Machine-learning estimates, not calculations

When cubic HoTl (110) with a tetragonal Ni$_{3}$P (110) overlayer is calculated with ML-predicted r²SCAN+rVV10, the work of separation per unit area is 2.7 J m⁻².
We ran ML-predicted r²SCAN+rVV10 on tetragonal AlInP$_{2}$ (100) [zincblende (110)] with a tetragonal BaSrTi$_{2}$O$_{6}$ (100) [perovskite (110)] overlayer and found that its work of separation per unit area is 1.7 J m⁻².
When tetragonal FePt (101) with a cubic Cr (111) overlayer is calculated with ML-predicted r²SCAN+rVV10, the work of separation per unit area is 4.2 J m⁻².
We ran ML-predicted r²SCAN+rVV10 on rhombohedral NiS (11-20) with a hexagonal AuSn (10-10) overlayer and found that its work of separation per unit area is 1.3 J m⁻².
We ran ML-predicted r²SCAN+rVV10 on P63/mmc Er(0001) on P6/mmm YbSi2(11-20) and found that its work of separation per unit area is 2.5 J m⁻².
When Pm-3m Ni3Si(100) on C2/m Nb2Se(001) is calculated with ML-predicted r²SCAN+rVV10, the work of separation per unit area is 2.7 J m⁻².
We ran ML-predicted r²SCAN+rVV10 on hexagonal ZnO (11-20) with a cubic Ir (100) overlayer (remark: this method failed a lab check: work of separation) and found that its work of separation per unit area is 2.1 J m⁻².
We ran ML-predicted r²SCAN+rVV10 on tetragonal NdOBr (001) with a tetragonal Mo$_{2}$N (001) overlayer (remark: this method failed a lab check: work of separation) and found that its work of separation per unit area is 0.6 J m⁻².
We ran ML-predicted r²SCAN+rVV10 on orthorhombic Rb$_{2}$Se$_{3}$ (110) with a rhombohedral MgCN$_{2}$ (01-12) overlayer and found that its work of separation per unit area is 0.3 J m⁻².
When P6/mmm FeSn(20-21) on P-3m1 SrZn2As2(10-11) is calculated with ML-predicted r²SCAN+rVV10 (remark: this method failed a lab check: work of separation), the work of separation per unit area is 0.9 J m⁻².
When rhombohedral RbLuSe$_{2}$ (0001) with a hexagonal Ru (0001) overlayer is calculated with ML-predicted r²SCAN+rVV10 (remark: this method failed a lab check: work of separation), the work of separation per unit area is 0.4 J m⁻².
When rhombohedral TlBiTe$_{2}$ (0001) with a cubic CoAl (110) overlayer is calculated with ML-predicted r²SCAN+rVV10 (remark: this method failed a lab check: work of separation), the work of separation per unit area is 0.8 J m⁻².
We ran ML-predicted r²SCAN+rVV10 on orthorhombic MoP$_{2}$ (010) with a cubic LuPd (110) overlayer and found that its work of separation per unit area is 2.3 J m⁻².
When Pm-3m LaPb3(100) on P42/mnm IrO2(110) is calculated with ML-predicted r²SCAN+rVV10, the work of separation per unit area is 3.2 J m⁻².
When cubic HoHg (100) with an orthorhombic Pd$_{3}$S (001) overlayer is calculated with ML-predicted r²SCAN+rVV10, the work of separation per unit area is 4 J m⁻².
When P41212 Ti5Si4(001) on Pm-3m YPd3(100) is calculated with ML-predicted r²SCAN+rVV10, the work of separation per unit area is 4.1 J m⁻².